Estimates from a network trained on simulations for materials that may not exist

When P$_{18}$H$_{20}$Ca$_{2}$O$_{12}$ [Pnma, orthorhombic] is calculated with ML-r²SCAN + SOC, the spin splitting Δ$_{CB}$ is 0.0 meV. We ran ML-r2SCAN on MgAu$_{2}$Ge [P6$_{3}$/mmc, hexagonal] and found that its ε″ (interband, 1.5 eV) is 27.6. When CoAu$_{2}$Sn [P4/mmm, tetragonal] is calculated with ML-r2SCAN, the ε″ (interband, 0.75 eV) is 38.4. We ran ML-r2SCAN on Ag$_{2}$PdCa [Pmma, orthorhombic] and found that its ε″ (interband, 5 eV) is 4.05.